Machine-learning estimates for materials that may not exist

Crystal; Method; Remark; Unrelaxed work of separation [J/m^2]
MoSc on amorphous Al2O3; ML-DFT-r2SCAN; a learned potential made the glass; 3.77
crystalline Hf3ZrC4 in contact with a-Al2O3; ML-DFT-r2SCAN; a learned potential made the glass; 1.49